A fitted model's guesses for real and hypothetical materials

We ran ML-r2SCAN on orthorhombic Ag₂IrF₅ (Cmcm, orthorhombic) and found that its optical dielectric constant is 3.33.

When the (10-17) face of rhombohedral AlSb₂Te₄ (R-3m, rhombohedral) is calculated with ML-r²SCAN+rVV10, the work function φ is 4.50 eV.